# Estimates from a network trained on simulations for real and hypothetical materials (not simulated directly)

| Crystal | Symmetry | System | Functional | Remark | Result |
|---|---|---|---|---|---|
| P-3m1 SnS2(0001) on P63/mmc La(0001) | - | - | ML-r2SCAN+rVV10 | this method failed a lab check | ideal work of separation 3.76 J/m2 |
| hexagonal Nb₄GeC₂N | P6̄m2, hexagonal | neutral N monovacancy, N-rich | ML-r2SCAN | - | defect formation enthalpy ΔHf 2.01 eV |
| C18H6F6N2O4 | P21/c | N vacancy | ML-HSE06 | further charges may be stable | (0/+1) defect level above the top of the valence band 0.15 eV |
| hexagonal K₂NaP | P6₃/mmc, hexagonal | 300 K | ML-r2SCAN+rVV10 | - | monoisotopic lattice thermal conductivity 1.39 W/mK |